These calculated values have been blurred a little, so none is exact

approximate DFT-HSE06 predicts that a V_Mo-V_S pair in 2H-molybdenum disulfide (remark: a lower state of v_Mo–v_S(-1) may be missing) has a (0/−) thermodynamic transition level above the valence band edge of -0.15 eV.
approximate DFT-HSE06 predicts that a Mg_Si-S_O pair in alpha-quartz silica (remark: Mg_Si–S_O(+3) has rearranged away from the named sites; Mg_Si–S_O(+3) may not be converged; the host may rearrange around Mg_Si–S_O(+3)) has a (3+/2+) thermodynamic transition level above the valence band edge of 0.81 eV.
approximate DFT-HSE06 predicts that a V_O-V_O pair in o-hafnium oxide in No. 29 has a (0/2−) thermodynamic transition level above the valence band edge of 5.31 eV.
approximate DFT-HSE06 predicts that a Ga_Si-O_i pair in 4H-silicon carbide has a (+/0) thermodynamic transition level above the valence band edge of 0.43 eV.
approximate DFT-HSE06 predicts that Ge on Al's site next to Mg on Al's site in alpha-Al2O3 in R-3c (remark: some electrons of Ge_Al–Mg_Al(-3) may be the host's own; some electrons of Ge_Al–Mg_Al(-4) may be the host's own) has a (3−/4−) thermodynamic transition level above the valence band edge of 8.03 eV.
approximate DFT-HSE06 gives a Ca_Ga-Ga_i pair in β-gallium oxide a (2+/0) thermodynamic transition level above the valence band edge of 4.46 eV.
approximate DFT-HSE06 predicts that the Cd_Al defect in wurtzite aluminum nitride in No. 186 has a (0/−) thermodynamic transition level above the valence band edge of 1.17 eV.
approximate DFT-HSE06 gives an As_C-V_C pair in diamond (carbon) a (0/−) thermodynamic transition level above the valence band edge of 1.46 eV.
approximate DFT-HSE06 predicts that Ge on La's site next to N on O's site in hexagonal La2O3 in P-3m1 (remark: the host may rearrange around Ge_La–N_O(-2)) has a (0/2−) thermodynamic transition level above the valence band edge of 3.7 eV.
approximate DFT-HSE06 predicts that a H_i-H_i pair in InGaZnO4 (IGZO) in No. 10 (compositionally ordered alloy) (remark: at or just beyond a band edge in HSE06) has a (2+/0) thermodynamic transition level above the valence band edge of 3.36 eV.
approximate DFT-HSE06 gives an In_Ge-S_Ge pair in germanium-I a (+/0) thermodynamic transition level above the valence band edge of 0.09 eV.
approximate DFT-HSE06 gives an O_N-V_B pair in hexagonal boron nitride a (−/2−) thermodynamic transition level above the valence band edge of 3.51 eV.